## AlZnAgSe₃ (No. 8), vacant silver site (Va_{Ag})
ML-DD-RSH-CAM results
remark: further charges may be stable
ε(+/0) − E_v: 0.01 eV

## PdCsPS₄ (No. 140), vacant phosphorus site (Va_{P})
ML-r2SCAN with HSE06 band edges results
remark: further charges may be stable
ε(+/0) − E_v: 1.04 eV

## Bi₄KF₁₃ (No. 82), substitutional barium impurity at the potassium site (Ba_{K})
ML-DFT-HSE06 results
remark: further charges may be stable
ε(+/0) − E_v: 5.61 eV

## Pt₃Nb₂Se₈ (No. 55), interstitial hydrogen (Hᵢ)
ML-r2SCAN with HSE06 band edges results
remark: further charges may be stable
ε(+/0) − E_v: 0.90 eV

## sphene (calcium titanium silicate) (No. 15), substitutional niobium impurity at the titanium site (Nb_{Ti})
ML-DFT-HSE06 results
remark: further charges may be stable
ε(+/0) − E_v: 3.90 eV

## Bi₂S₃ (bismuth sulfide) (No. 2), bismuth-on-sulfur antisite defect (Bi_{S})
ML-r2SCAN+rVV10 with HSE06 band edges results
remark: further charges may be stable
ε(+/0) − E_v: 1.33 eV

## RuFeP₄ (No. 10), vacant iron site (Va_{Fe})
ML-r2SCAN with HSE06 band edges results
remark: further charges may be stable
ε(+/0) − E_v: 0.65 eV

## Pb₁₅SrSe₁₆ (No. 229), substitutional lanthanum impurity at the lead site (La_{Pb})
ML-DD-RSH-CAM results
remark: further charges may be stable
ε(+/0) − E_v: 0.75 eV

## WS₂ (tungsten disulfide) (No. 194), interstitial hydrogen (Hᵢ)
ML-DFT-r2SCAN results
remark: further charges may be stable
ε(+/0) − E_v: 1.06 eV

## Ba₄Sb₆O₁₉ (No. 197), substitutional fluorine impurity at the oxygen site (F_{O})
ML-DFT-HSE06 results
remark: further charges may be stable
ε(+/0) − E_v: 2.78 eV

## K4ZnGa12P10 (I-43m), P vacancy
ML-DFT-HSE06 results
remark: further charges may be stable
ε(+/0) − E_v: 0.61 eV

## FeSi₄As₄ (No. 1), substitutional tellurium impurity at the arsenic site (Te_{As})
ML-r2SCAN with HSE06 band edges results
remark: further charges may be stable
ε(+/0) − E_v: 1.69 eV